Predictions of a model fitted to DFT (not calculations):

Crystal & Symmetry & Case & Functional & Formation energy [eV] \\
\hline
Y2Au3Si & Fmmm & neutral Si vacancy, Si-rich & ML-r²SCAN & 1.75 \\
Ni$_{3}$Bi$_{2}$Se$_{2}$ & C2/m & neutral bismuth vacancy defect ($\mathrm{Vac_{Bi}}$), under bismuth-rich conditions & ML-r²SCAN & 0.93 \\
ScTiTaWC4 & R3m & neutral Ta vacancy, Ta-rich & ML-r²SCAN & 5.44 \\
Ag$_{3}$Zn$_{2}$Al$_{2}$ & P$\bar{1}$ & neutral silver vacancy defect ($\mathrm{Vac_{Ag}}$), under silver-rich conditions & ML-r²SCAN & 0.34 \\